Approximate values from a learned model for possibly hypothetical materials.

Mg4Hf3O10 (I4/mmm)
functional: ML-r2SCAN meta-GGA
mean linear CTE at 300 K: 6.7 10⁻⁶/K

Hf3Be4C5 (P-62m)
functional: ML-r2SCAN meta-GGA
mean linear CTE at 300 K: 6.2 10⁻⁶/K

BaZn2(AlO3)2 (P212121)
functional: ML-r2SCAN meta-GGA
mean linear CTE at 300 K: 7.4 10⁻⁶/K

Nb5ZnNi3Te3Ru3 (Cm)
functional: ML-r²SCAN, quasi-harmonic to first order
mean linear thermal expansion coefficient at 300 K from r2SCAN: 8.3 10⁻⁶/K